Rough figures, taken from calculations and perturbed at random

wurtzite GaN (P63mc), S on N's site next to a vacancy of Ga / approximate DFT-HSE06 (remark: S_N–v_Ga can rearrange into a lower defect) / binding energy Eb (S_N[1+] + V_Ga[0] → (S_N–V_Ga)[1+], positive if bound): 1.92 eV
4H-SiC, (Hᵢ–P_Si) defect complex / approximate DFT-HSE06 / binding energy Eb (P_Si[1+] + Hᵢ[1+] → (P_Si–Hᵢ)[2+], positive if bound): 0.03 eV
monoclinic HfO₂, (Sr_Hf–Mg_Hf) defect complex / approximate DFT-HSE06 (remark: the host may rearrange around Mg_Hf–Sr_Hf(+1); a lower state of Mg_Hf–Sr_Hf(+1) may be missing; the host may rearrange around Mg_Hf(+2); the host may rearrange around Sr_Hf(+2)) / binding energy Eb (Fermi level at the host's own trapped hole's level, positive if bound): 0.48 eV